Machine-learning estimates, not calculations

Compound & Method & Remark & Work of separation [J/m²] \\
\hline
P63/mmc BN(0001) on Cmc21 Al4CO4(110) & ML-estimated r2SCAN+rVV10 & - & 0.39 \\
Cs₂O(0001) [R3̄m] on top of GeTe(111) [Fm3̄m] & ML-estimated r2SCAN+rVV10 & - & 0.45 \\
ThSe(100) [Fm3̄m] on top of ZrGe₂(010) [Cmcm] & ML-estimated r2SCAN+rVV10 & - & 2.22 \\
NiTe₂(0001) [P3̄m1] on top of Pd₃Sn(111) [Pm3̄m] & ML-estimated r2SCAN+rVV10 & - & 1.45 \\
V(110) on a NaCl(110) substrate & ML-estimated r2SCAN+rVV10 & this method failed a lab check: a work of adhesion's change between two substrates & 0.76 \\
C2/m NbTe2(10-1) on P42/mnm ZnF2(110) & ML-estimated r2SCAN+rVV10 & this method failed a lab check: work of separation & 0.28 \\
Ge(110) [Fd3̄m] on top of ZnSiAs₂(101) [I4̄2d] & ML-estimated r2SCAN+rVV10 & - & 1.37 \\
Ir(111) on a MoO₂(100) substrate & ML-estimated r2SCAN+rVV10 & this method has passed no lab check, and failed one on pairs that react & 1.83 \\